NaSe3SiTl(1 1 -1) surface (space group C2/m) was studied in ML-r2SCAN, where its ionization potential equals 4.99 eV.
Bi2F4O(0 1 0) surface (space group P-1) was studied in ML-r2SCAN+rVV10, where its ionization potential equals 7.57 eV.